Machine-learning estimates, not calculations

{"compound": "diamond cubic Si", "space_group": "Fd-3m", "system": "interstitial Cl next to interstitial Cu", "method": "estimated HSE06", "remark": "shallow levels aren't counted", "(+1/0) defect level below the bottom of the conduction band [eV]": 0.44}
{"compound": "m-ZrO2", "system": "titanium–tellurium defect pair (Ti_{Zr}–Te_{O})", "method": "ML-HSE06", "remark": "shallow levels aren't counted", "(0/-1) defect level below the bottom of the conduction band [eV]": 1.39}
{"compound": "wurtzite ZnO", "space_group": "P63mc", "system": "Ag on Zn's site next to Cu on Zn's site", "method": "ML-predicted HSE06", "remark": "shallow levels aren't counted", "(0/-1) defect level below the bottom of the conduction band [eV]": 1.32}
{"compound": "zinc-blende Si0.5Ge0.5", "system": "strontium–gallium defect pair (Sr_{Ge}–Ga_{Si}), atomically ordered alloy", "method": "estimated HSE06", "remark": "shallow levels aren't counted", "(0/-1) defect level below the bottom of the conduction band [eV]": 0.59}
{"compound": "diamond-cubic Ge", "space_group": "Fd-3m", "system": "interstitial Ge next to interstitial Li", "method": "ML-HSE06", "remark": "shallow levels aren't counted", "(+3/+1) defect level below the bottom of the conduction band [eV]": 0.7}